A fitted model's guesses for materials that may not exist

Calculations on β-Al0.25In0.25Ga1.5O3/β-Al1.25Ga0.75O3 grown on β-Ga2O3(010) with an ML model of a dielectric-dependent hybrid+SOC (remark: this method failed a lab check) yield an electron barrier from the first layer into the second of 1.29 eV.